β-Al0.25Ga1.75O3/β-Al0.75In0.5Ga0.75O3 on β-Al0.75In0.5Ga0.75O3(−201) by an ML model of a dielectric-dependent hybrid with spin–orbit coupling (remark: this method failed a lab check) -> band offset VBM(β-Al0.25Ga1.75O3) − VBM(β-Al0.75In0.5Ga0.75O3) -0.2 eV
interface of SrxPb1−xZrO3 (x = 0.5) with bismuth indate grown on LaScO3(001) by an ML model of a dielectric-dependent hybrid with spin–orbit coupling (remark: this method failed a lab check) -> band offset VBM(Sr0.5Pb0.5ZrO3) − VBM(BiInO3) 0.1 eV